Estimates, from a fitted model

# ML-estimated elastic constant C11 [GPa]
Pd₀.₅₇Pt₂.₄₃ | 330
Au₃Ni | 200
Ba₅Ta₃.₇Nb₀.₃O₁₅ | 230
Zr₁.₁₆Cr₁.₈₄ | 180
Cr₀.₈Ru₀.₂ | 320
Lu0.7Yb0.3VO4 | 250
Al2CrFeO6 | 380
Cs₀.₁Rb₀.₉O₁.₈₇ | 31
Ni₄Cu | 250
CaAl3 | 110
Mo3N | 470
KCl0.22Br0.78 | 36
WTiTa | 290
Sm3Si2Co6 | 180
RbAs₄IO₆ | 75
Mn₂ErB₂Te (I4/mmm) | 210
Bi₀.₉₈Sb₀.₀₂ | 65
Ce5Sb4 | 120
As₃Ga₂In (F4̄3m) | 100
Ru₀.₈₅W₀.₁₅O₁.₉₅ (Pa3̄) | 430
Nd1.5La0.5Pt2O7 | 280
Zr₀.₈₅Sc₀.₁₅ | 130
GaCl | 32
V₆DySe₆ | 130
Al1.86Fe0.14Hf | 220
W₂ZrC₃ | 599
RhSbSc | 200
AuSc₂ | 120
HoBi2 (P6/mmm) | 100
TiYP | 170
Er₀.₉₄Tm₀.₀₆ | 80
Ti0.01Xe0.99 | 4.9